- Sr$_{3}$CaTi$_{4}$O$_{12}$ (C2, No. 5): ML-r2SCAN meta-GGA mean linear thermal expansion at 300 K 10.7 ppm/K
- SmYO$_{3}$ (Pnma, No. 62): ML-r2SCAN, quasi-harmonic to first order mean linear thermal expansion at 300 K by r2SCAN 8.4 10⁻⁶/K
- Mg$_{6}$InGa$_{2}$Ag$_{3}$S$_{12}$ (P2$_{1}$2$_{1}$2, No. 18): ML-r2SCAN meta-GGA mean linear thermal expansion at 300 K 5.8 ppm/K
- HoV$_{6}$Si$_{6}$IrRh$_{15}$ (I4mm, No. 107): ML-r2SCAN, quasi-harmonic to first order mean linear thermal expansion at 300 K by r2SCAN 8.4 10⁻⁶/K
- KSc$_{2}$Hf$_{5}$N$_{8}$ (R$\bar{3}$m, No. 166): ML-r2SCAN, quasi-harmonic to first order mean linear thermal expansion at 300 K by r2SCAN 7.6 10⁻⁶/K
- ZnInAl$_{4}$As$_{5}$Te (Pmc2$_{1}$, No. 26): ML-r2SCAN+rVV10, quasi-harmonic to first order mean linear thermal expansion at 300 K by r2SCAN 5.3 10⁻⁶/K
- Mg2VN3 (C2/c): ML-r2SCAN meta-GGA mean linear thermal expansion at 300 K 9.1 ppm/K
- Li3Ti4Ni3O5 (Imm2): ML-r2SCAN meta-GGA mean linear thermal expansion at 300 K 11.4 ppm/K
- CaVCrGa (F$\bar{4}$3m, No. 216): ML-r2SCAN, quasi-harmonic to first order mean linear thermal expansion at 300 K by r2SCAN 18.0 10⁻⁶/K
- ScAlTe$_{3}$ (I222, No. 23): ML-r2SCAN, quasi-harmonic to first order mean linear thermal expansion at 300 K by r2SCAN 11.7 10⁻⁶/K
- Ta$_{3}$W$_{14}$In$_{2}$Se (Amm2, No. 38): ML-r2SCAN+rVV10 mean linear thermal expansion at 300 K 6.2 ppm/K
- Lu4AlMo3N7 (P-1): ML-r2SCAN+rVV10, quasi-harmonic to first order mean linear thermal expansion at 300 K by r2SCAN 6.3 10⁻⁶/K